Provenance: each value below was estimated by a machine-learned model emulating the named method, and none was calculated or measured. Some random noise has been added.

Within ML-r2SCAN, the segregation energy for interstitial Au at the interface of Ge(001) with an overlayer of amorphous HfO2 (remark: an idealized interface; a learned potential made the glass) comes to -2.0 eV.
For one Be atom in place of a host Ge atom at the interface of V3Ge on Ge(110) (remark: an idealized interface), the ML-r2SCAN bulk-to-interface segregation energy is about -0.52 eV.
Note on As on a host lattice site at the SiGe(001) face beneath a layer of Al (remark: an idealized interface): energy of segregation (dopant at the optimal interface site minus dopant in the semiconductor) with ML-r2SCAN is -0.4 eV.
Next is the Sn-on-Si substitution at the interface that Si3Ge(001) forms with amorphous Al0.5Ca0.5O0.91N0.23 (remark: an idealized interface; a learned potential made the glass), where ML-r2SCAN puts the interfacial segregation energy (energy at the preferred interface site, taking the semiconductor interior as zero) at -0.21 eV.
The ML-r2SCAN data give the segregation energy (negative when the best interface site is more stable than a site inside the semiconductor) for an extra Au atom between lattice sites at an interface site in the NbCr2/Si(111) stack (remark: an idealized interface) as -2.8 eV.
